These calculated values have been blurred a little, so none is exact

## monoclinic HfO2 (P21/c), C on O's site next to Y on Hf's site
approximate DFT-HSE06 results
trap level E_t − E_v (2+/0): 3.44 eV